Estimated by a model fitted to DFT

ML-estimated HSE06 predicts that Cd on Hf's site next to Y on Hf's site in HfO2 (Pca21) has a complex binding energy for (Cd_Hf-Y_Hf) (q = 0) from Cd_Hf (q = 0) + Y_Hf (q = 0) (positive means attraction) of 0.72 eV.